Surrogate-model predictions

[ML-estimated r2SCAN+rVV10] film of orthorhombic V2B3(111) on orthorhombic SrCaSi(001) (remark: this method failed a lab check: work of separation): work of separation (WoS) = 1.92 J/m2
[ML-estimated r2SCAN+rVV10] interface between CuAu(101) and Mo-terminated Mo3Si(001) (remark: this method has passed no lab check, and failed one on pairs that react): interfacial cleavage energy = 3.17 J/m2
[ML-estimated r2SCAN+rVV10] P-6m2 WN(0001) on Pmmn Cu3Al(100): work of separation (WoS) = 4.67 J/m2
[ML-estimated r2SCAN+rVV10] Fm-3m Ag(111) on Pm-3m NbIr3(100): work of separation (WoS) = 3.36 J/m2
[ML-estimated r2SCAN+rVV10] Pnma NiSi(001) on P-3m1 CaCd2As2(10-11) (remark: this method failed a lab check: work of separation): work of separation (WoS) = 1.16 J/m2
[ML-estimated r2SCAN+rVV10] film of β′-TaRu(110) on CsCl-type SmRh(111): work of separation (WoS) = 3.86 J/m2
[ML-estimated r2SCAN+rVV10] film of hexagonal NbN(10-10) on tetragonal MgF2(101) (remark: this method failed a lab check: work of separation): work of separation (WoS) = 0.91 J/m2
[ML-estimated r2SCAN+rVV10] interface between Ag(001) and Mo2C(101) (remark: this method has passed no lab check, and failed one on pairs that react): interfacial cleavage energy = 2.53 J/m2
[ML-estimated r2SCAN+rVV10] P63/mmc Mo2GaC(0001) on Fm-3m CoSi2(110): work of separation (WoS) = 4.87 J/m2
[ML-estimated r2SCAN+rVV10] Pm-3m TbHg(110) on P63/mmc Zr(10-11): work of separation (WoS) = 2.74 J/m2
[ML-estimated r2SCAN+rVV10] film of hexagonal PtSb(10-10) on tetragonal PrOI(001) (remark: this method failed a lab check: work of separation): work of separation (WoS) = 0.24 J/m2
[ML-estimated r2SCAN+rVV10] film of orthorhombic ZrSi(010) on orthorhombic KAuO2(010) (remark: this method failed a lab check: work of separation): work of separation (WoS) = 0.29 J/m2
[ML-estimated r2SCAN+rVV10] film of rhombohedral Bi(01-12) on tetragonal Hf2Ge(211): work of separation (WoS) = 1.82 J/m2
[ML-estimated r2SCAN+rVV10] film of orthorhombic AgCu2PS4(010) on emplectite BiCuS2(001): work of separation (WoS) = 0.74 J/m2
[ML-estimated r2SCAN+rVV10] film of chalcopyrite MgGeP2(001) on tetragonal AlGaAs2(100) [zincblende (110)]: work of separation (WoS) = 1.57 J/m2
[ML-estimated r2SCAN+rVV10] film of cubic PtAl(110) on tetragonal BaTiO3(110) (remark: this method failed a lab check: work of separation): work of separation (WoS) = 1.7 J/m2